Machine-learning estimates, not calculations

* V$_3$B$_4$(001) on top of Pt$_2$Si(101): ML-estimated r2SCAN+rVV10 work of separation (WoS) 3.94 J/m^2
* VN(100) on top of Ta$_2$Ni(101): ML-estimated r2SCAN+rVV10 work of separation (WoS) 3.19 J/m^2
* LaNi$_2$(111) on top of AlSb(111)A: ML-estimated r2SCAN+rVV10 (remark: this method failed a lab check: work of separation) work of separation (WoS) 2.09 J/m^2
* P63/mmc Ti2AlC(0001) on P63/m PrBr3(11-20): ML-estimated r2SCAN+rVV10 (remark: this method failed a lab check: work of separation) work of separation (WoS) 1.27 J/m^2
* WSi$_2$(101) on top of SrTe(100): ML-estimated r2SCAN+rVV10 (remark: this method failed a lab check: work of separation) work of separation (WoS) 0.69 J/m^2
* AlInP$_2$(100) [zincblende (110)] on top of BaCu$_4$S$_3$(011): ML-estimated r2SCAN+rVV10 work of separation (WoS) 1.21 J/m^2
* Ba(110) in contact with YB$_6$(111) (calcium hexaboride structure): ML-estimated r2SCAN+rVV10 (remark: this method has passed no lab check, and failed one on pairs that react) interfacial cleavage energy 1.33 J/m^2
* I-42d CuBS2(101) on R-3c Ga2O3(01-12): ML-estimated r2SCAN+rVV10 work of separation (WoS) 0.91 J/m^2
* SrSn(001) on top of Na(110): ML-estimated r2SCAN+rVV10 work of separation (WoS) 0.72 J/m^2
* cubic CuI(100) on top of TiS$_2$(0001): ML-estimated r2SCAN+rVV10 work of separation (WoS) 0.47 J/m^2
* PdAs$_2$(100) on top of GaSb(110): ML-estimated r2SCAN+rVV10 (remark: this method failed a lab check: work of separation) work of separation (WoS) 0.99 J/m^2
* hexagonal NbN(10-10) on top of Pt$_2$B(10-10): ML-estimated r2SCAN+rVV10 work of separation (WoS) 2.87 J/m^2
* Cu$_3$VSe$_4$(100) on top of GaP(100): ML-estimated r2SCAN+rVV10 work of separation (WoS) 1.14 J/m^2
* Ca$_4$P$_2$O(001) on top of AuI(001): ML-estimated r2SCAN+rVV10 work of separation (WoS) 0.4 J/m^2
* Hf$_5$Ge$_3$(0001) on top of PtTe(0001): ML-estimated r2SCAN+rVV10 work of separation (WoS) 2.01 J/m^2
* NbO(100) on top of Cu$_3$Al(001): ML-estimated r2SCAN+rVV10 work of separation (WoS) 3.15 J/m^2